A fitted model's guesses for known or invented materials

[an ML model of a dielectric-dependent hybrid with spin–orbit coupling] AgTaO3/PbTi0.25Ge0.75O3 on BaSn0.25Ti0.75O3(001) (remark: this method failed a lab check): hole barrier from the first layer into the second = -0.39 eV